# Output of a DFT surrogate (not first-principles results)

With ML-DFT (r2SCAN), we obtain for CsNb(VO4)2 (P-3) an electronic part of the relative permittivity (ε$_{el}$) of 3.60.

Calculations on SnGdO2(O2) (Cm) with ML-HSE06, on the structure from r²SCAN yield an optical dielectric constant ε$_{∞}$ calculated with HSE06 of 4.03.